# Properties predicted by machine learning

formula  symmetry  theory  result
BiGa₂O₂(AsO₄)  C2/c, #15  ML-r2SCAN  effective mass of a hole (m*h) 3.6 m_0
YMn₃Ga₄O₁₂  Im-3, #204  ML-r²SCAN+U  effective mass of a hole (m*h) 4.2 m_0
Te₆H₁₄Cl₂O₁₀  P-1, #2  ML-r²SCAN+rVV10  effective mass of a hole (m*h) 3.07 m_0
YScSn₂O₈  R32, #155  ML-r²SCAN+U  effective mass of a hole (m*h) 3.8 m_0
Li₄CrCu₈Sn₂Pt₃O₁₈  C2/m, #12  ML-r²SCAN+U  effective mass of a hole (m*h) 5.0 m_0
Bi₂MgSnO₆  P2₁/c, #14  ML-r²SCAN+rVV10  effective mass of a hole (m*h) 2.14 m_0
Tl2HgSiTe4  I-42m  ML-r²SCAN+rVV10  effective mass of a hole (m*h) 0.52 m_0
SrTeF6  R-3  ML-r²SCAN+U  effective mass of a hole (m*h) 3.4 m_0
Sn₆H₂₀Cl₄N₄  C2/m, #12  ML-r²SCAN+rVV10  effective mass of a hole (m*h) 1.20 m_0
La₆US₁₂  R-3, #148  ML-r²SCAN+rVV10  effective mass of a hole (m*h) 3.02 m_0
Nd3In8Ga21O48  P-3m1  ML-r2SCAN  effective mass of a hole (m*h) 5.7 m_0
Hf₃Mg₃Mn₂Cd₃O₁₆  P4₁22, #91  ML-r²SCAN+U  effective mass of a hole (m*h) 7.7 m_0
vacancy-ordered double perovskite cesium tellurium iodide  -  ML-HSE06 with spin-orbit coupling where it matters, averaged at 300 K, over all directions  average effective mass of holes with the HSE06 hybrid functional 1.06 m_0
KCo₃S₅  C2/m, #12  ML-r2SCAN  effective mass of a hole (m*h) 1.92 m_0
AgScS₂  R3m, #160  ML-r2SCAN  effective mass of a hole (m*h) 0.74 m_0
C₂H₈Cl₃CaN  P2₁/c, #14  ML-r²SCAN+rVV10  effective mass of a hole (m*h) 5.6 m_0
CdV₂(P₂O₇)₂  P-1, #2  ML-r²SCAN+U  effective mass of a hole (m*h) 8.8 m_0
Ca₂AgMoO₆  P2₁/c, #14  ML-r2SCAN  effective mass of a hole (m*h) 3.08 m_0
KSbBr₄  C2/c, #15  ML-r²SCAN+rVV10  effective mass of a hole (m*h) 2.59 m_0
Ba₂Ca₂Y₂TaNbO₁₂  Cc, #9  ML-r2SCAN  effective mass of a hole (m*h) 4.6 m_0
Cs3ThF7  Cm  ML-r2SCAN  effective mass of a hole (m*h) 16.0 m_0
Lu2TeS2  R-3m  ML-r²SCAN+rVV10  effective mass of a hole (m*h) 0.62 m_0
CuSeO₄ (copper selenate)  C222₁, #20  ML-r2SCAN  effective mass of a hole (m*h) 7.0 m_0
KNbB₂O₆  Pna2₁, #33  ML-r2SCAN  effective mass of a hole (m*h) 4.9 m_0